Please note that all values here are machine-learned estimates of the indicated method's results, not actual calculations or measurements. Some random noise has been added.

Applied to Ti at an interstitial site at the Os (hcp)/Si(110) interface (remark: an idealized interface), estimated DFT-r2SCAN gives the energy of segregation (dopant at the optimal interface site minus dopant in the semiconductor) as -1.7 eV.
The estimated DFT-r2SCAN number for the bulk-to-interface transfer energy (dopant energy at the best interface site minus that in the semiconductor) of one Zn atom in an interstitial position in the interfacial region of Mo3P/Si(111) (remark: an idealized interface) is -1.91 eV.
Within the estimated DFT-r2SCAN approximation, the segregation energy for Sb on the Si sublattice sitting between the Mo film and the Si(100) surface (remark: an idealized interface) takes the value 0.04 eV.
The entry for an interface between Cd (hcp) and Ge(100) containing one Si atom in place of a host Ge atom (remark: an idealized interface) records the estimated DFT-r2SCAN interface segregation energy as 0.1 eV.
